Throughout this document, values are a machine-learned model's estimates of what the named functional would produce, not calculations or measurements. Some random noise has been added.

Entry for Pd(001) deposited over 4.0 C atoms per square nanometre on X2 oxyorthosilicate-type Y2SiO5(-111) (remark: this method failed a lab check: a work of adhesion's change between two substrates): ML-r2SCAN+rVV10 relaxed film-substrate work of separation = 1.20 J/m².
ML-r2SCAN+rVV10 | In(101) on fluorite-type CoSi2(110) with 5.0 H atoms per square nanometre trapped beneath the film (remark: this method has passed no lab check, and failed one on pairs that react) | work of separation | 1.4 J/m2
System: a layer of Zn(0001) on a substrate of CrB-type NbB(111) with 9.7 atoms/nm² of H sandwiched between them (remark: this method has passed no lab check, and failed one on pairs that react); functional: ML-r2SCAN+rVV10; work of separation after relaxation: 1.53 J/m².
In the ML-r2SCAN+rVV10 description of the Cu(111)/C40-type TaSi2(0001) boundary decorated with a sheet density of 3.8e14 C atoms per cm² (remark: this method has passed no lab check, and failed one on pairs that react), the work of separation (relaxed separated slabs minus the joined interface, per unit area, with the impurity on its preferred side) is 3.16 J/m2.
